{"compound": "Lu5Sc3O", "space_group": "P-42m", "method": "ML-DFT-r2SCAN", "stiffness matrix element C33 [GPa]": 104}
{"compound": "trigonal Pt7Cu2 intermetallic", "space_group": "P-31m", "method": "ML-DFT-r2SCAN", "stiffness matrix element C33 [GPa]": 373}
{"compound": "triclinic Lu2V2InGa2CO13", "space_group": "P-1", "method": "ML-r2SCAN+U", "stiffness matrix element C33 [GPa]": 228}
{"compound": "LaRuIr2", "space_group": "P312", "method": "ML-DFT-r2SCAN", "stiffness matrix element C33 [GPa]": 283}